Estimates, from a fitted model

Columns: ML-estimated energy gap [eV]; ML-estimated formation energy [eV/atom]; ML-estimated shear modulus [GPa]; ML-estimated average atomic volume [Å³]
SrSnTl2O4: 2.6 -1.74 26.1 17.64
Zn0.15Ni0.85O: 3.8 -1.33 86 9.27
P4_2/mbc W0.06S0.94O2: 3.0 -1.19 7.2 16.50
Bi1.9Sb0.1YO4Cl: 2.4 -2.18 37.7 16.51
Ce(GaSe2)3: 2.0 -1.15 21.5 25.4
P6_3mc Al0.74In0.26N: 3.9 -1.19 102 11.59
MgGa2S2O2: 3.9 -1.85 37.9 16.29
Mg2As2C6O9: 4.3 -1.32 14.0 15.32
Zn9CdP6O25: 5.1 -2.26 32.4 12.24
Bi1.33Sb0.67Se3: 0.74 -0.27 16.7 27.8
Cs0.3K0.7I3: 1.7 -0.87 3.84 45.4
Ce(TbO2)3: 2.7 -3.86 61 15.24
RbSn2As3O12: 3.8 -1.72 36.1 14.75
K2NbAgO4: 3.5 -2.06 14.7 18.41
TlSmSe2: 1.5 -1.52 22.5 29.5
Fm-3m Cs0.4Rb0.6H: 4.5 -0.28 7.5 29.4
N0.02Li1.98TiTeO6: 3.5 -2.23 75 10.28
P2Tl4S11: 2.3 -0.33 9.4 25.6
Zn2GeSe4: 2.1 -0.64 24.8 23.8
Li4.37Al0.2225In0.6675Sn0.24O4: 5.0 -2.19 52 9.86
Mg0.1Cd0.9Se: 2.0 -0.79 15.1 27.7
KReGeCl7: 2.4 -1.16 6.1 27.4
K2W2S7: 2.0 -0.83 8.8 25.8
K2Hf0.06Zr0.94O3: 5.0 -2.81 24.5 17.94
Zn4.57GaSn0.43O7: 3.1 -1.90 50 11.73
Sn0.97Mn0.03O2: 3.7 -1.99 101 11.79
P2Te2.76Rh0.24: 0.8 -0.04 17.7 27.0
Sr2AsBiO6: 3.3 -2.30 30.3 15.87
GaSb0.47As0.53: 0.80 -0.30 39.8 25.2
Bi0.68Sb0.32TeBr: 0.67 -0.41 10.4 33.6
CdGaSb0.99Cr0.01Se: 0.9 -0.42 23.2 28.1
Sr2Mo2As2O11: 3.3 -2.23 27.8 14.62